Estimates only: a machine-learned model predicted what each named method would give, and no value below is a calculation or measurement. Some random noise has been added.

Turning to Pt(111)/Li2O(111) (antifluorite structure) with aluminum at an areal density of 7.9 nm^-2 between film and substrate (remark: this method failed a lab check: a work of adhesion's change between two substrates), the ML-r²SCAN+rVV10 relaxed interfacial work of separation amounts to 1.41 J/m^2.
Within the ML-HSE approximation, the E$_b$ (neutral defects, positive if bound) for the Hf$_\text{i}$-Ni$_\text{i}$ associate in α-quartz germania takes the value 0.11 eV.
Here the binding energy (isolated defects minus complex) for neutral pair from neutral constituents for the (Mn_i–Ag_Ge) defect complex in Ge is given by ML-HSE as about 2.0 eV.
If you need the solute segregation energy (energy with the dopant at its preferred interface site less that with it in the semiconductor) for ScSi on Si(111) with an interstitial vanadium atom at the interface (remark: an idealized interface), ML-r²SCAN gives -1.6 eV.
Q: What is the ML-r²SCAN interface segregation energy for a substitutional beryllium atom at the plane of contact between Ti3Pt5 and Si(110) (remark: an idealized interface)? A: -2.5 eV.
The ML-r²SCAN result for the interfacial dopant segregation energy of magnesium on a host lattice site at an interface site in the TiPt3/Si(100) stack (remark: an idealized interface) is -2.0 eV.
When an overlayer of Au(111) on YVO4(100) (zircon structure) with 4.5 atoms of chlorine per square nanometre at the buried interface (remark: this method failed a lab check: a work of adhesion's change between two substrates) is treated with ML-r²SCAN+rVV10, the work of separation is 0.34 J/m^2.
Density functional theory with ML-r²SCAN puts the relaxed work of separation (cost per unit area of detaching the film, with the impurity on the more favourable face) for Ta(110) deposited over a sheet density of 1.4e15 sulfur atoms per cm² on Al2O3(100) (β-gallia structure) (remark: not checked against measurements) at about 0.06 J/m^2.
Modelling IrSi(011) (MnP structure) coated with Au(001), with sulfur at 10.2 atoms per nm² at the boundary (remark: not checked against measurements) with ML-r²SCAN, one finds that the film-substrate work of separation (including relaxation, with the impurity remaining on the surface where it is more stable) is 0.5 J/m^2.
Based on ML-r²SCAN, the work of adhesion (energy per area to part the interface into relaxed surfaces, leaving the impurity where the energy is lower) for the Ag(001)/Al2O3(0001) (corundum structure) junction incorporating phosphorus at 0.83 monolayer coverage (remark: not checked against measurements) is estimated at about 0.3 J/m^2.
